Machine-learning estimates for possibly hypothetical materials (not first-principles results).

ML-r²SCAN+rVV10 run on C49 ZrSi2(021)/orthorhombic Sb2S3(100) (remark: this method failed a lab check) finished: work of separation = 0.85 J/m²
ML-r²SCAN+rVV10 run on orthorhombic SrRuO3(100)/cubic Mg3NF3(100) (remark: this method failed a lab check) finished: work of separation = 1.53 J/m²
ML-r²SCAN+rVV10 run on R-3c Ni3C(11-23) on F-43m SiC(110) (remark: this method failed a lab check) finished: work of separation = 3.88 J/m²
ML-r²SCAN+rVV10 run on Im-3m Na(110) on Fdd2 Ba3P4(100) (remark: this method failed a lab check) finished: work of separation = 0.71 J/m²
ML-r²SCAN+rVV10 run on fcc Ag(110)/D022 NbGa3(101) (remark: this method failed a lab check) finished: work of separation = 2.37 J/m²
ML-r²SCAN+rVV10 run on orthorhombic Sb2Se3(101)/cubic TiN(100) (remark: this method failed a lab check) finished: work of separation = 0.72 J/m²
ML-r²SCAN+rVV10 run on trigonal Ta2C(01-11)/zircon-type HfSiO4(110) (remark: this method failed a lab check) finished: work of separation = 1.47 J/m²
ML-r²SCAN+rVV10 run on I-42m Cu2ZnGeSe4(001) on Fm-3m MgS(100) (remark: this method failed a lab check) finished: work of separation = 0.55 J/m²
ML-r²SCAN+rVV10 run on sillenite Bi12GeO20(110)/tetragonal AlGaAs2(001) [zincblende (100)] (remark: this method failed a lab check) finished: work of separation = 0.88 J/m²
ML-r²SCAN+rVV10 run on Fd-3m HfW2(111) on Fd-3m La2Hf2O7(110) (remark: this method failed a lab check) finished: work of separation = 1.64 J/m²
ML-r²SCAN+rVV10 run on Fm-3m AgCl(100) on P63mc GaN(11-20) (remark: this method failed a lab check) finished: work of separation = 1.40 J/m²
ML-r²SCAN+rVV10 run on tetragonal InGaSb2(100) [zincblende (110)]/orthorhombic V3B4(001) (remark: this method failed a lab check) finished: work of separation = 2.59 J/m²